Surrogate-model predictions

- orthorhombic Cr3C2(001)/tetragonal W2B(001) interface: ML-r2SCAN+rVV10 work of separation 6.48 J/m²
- Fm-3m Pd(110) on I4/mcm KInTe2(110): ML-r2SCAN+rVV10 (remark: this method failed a lab check: work of separation) work of separation 2.08 J/m²
- P63/mmc Cd(10-10) on I4/mcm Hf2Si(101): ML-r2SCAN+rVV10 work of separation 2.28 J/m²
- C49-type TiSi2(001)/Re(0001) interface: ML-r2SCAN+rVV10 (remark: this method has passed no lab check, and failed one on pairs that react) work of separation 4.01 J/m²